rhombohedral AgMnIn₄Se₈ (silver manganese indium selenide) (space group R3m) was studied in ML-DFT (r2SCAN) (remark: without LO-TO splitting), where its highest Γ-point phonon frequency equals 231 1/cm.